# Predictions of a model fitted to DFT for materials that may not exist (not simulated directly)

When Ca10Si3O14Cl4 (space group Pnnm, #58) is calculated with ML-r2SCAN shifted to the HSE06 gap, the ideal solar cell efficiency for a 0.5 μm thick absorber with direct absorption only is 0.0 %.
We ran ML-r2SCAN+rVV10 on Tl2Cu2SnS4 (space group Fmm2) and found that its elastic tensor component C66 is 15.0 GPa.
When amorphous In57Ga27Au16 oxide is calculated with ML-r2SCAN with HSE06's shift (remark: a learned potential made the glass; this method failed a lab check), the n at 633 nm is 2.110.
When C5H18N2O21Te6V3 (space group P1, #1) is calculated with ML-r2SCAN+U+rVV10, the n-type DOS effective mass is 9.3 m_0.
We ran ML-r2SCAN meta-GGA on a (10-2)-oriented surface of CuCo(AsO4)2 (space group P21/m, #11) and found that its predicted band gap at the surface is 0.24 eV.
When La2NiIr (space group Amm2, #38) is calculated with ML-r2SCAN meta-GGA, the V/N is 23.4 Å^3/atom.
We ran ML-r2SCAN meta-GGA on ZrNiSi (space group F-43m, #216) and found that its energy separation ΔE to the next valence band is 0.001 eV.
When O2Ni2Pd3In (space group Cm) is calculated with ML-r2SCAN meta-GGA, the optical dielectric constant (imaginary part, 633 nm) is 15.8.